Surrogate-model predictions

Immm Nb3B4(001)/Pnma Pt2Ge3(001) / estimated r2SCAN+rVV10 / W_sep: 3.53 J/m2
P-31m Ta2N(0001)/Cmcm ZrGe2(010) / estimated r2SCAN+rVV10 / W_sep: 4.81 J/m2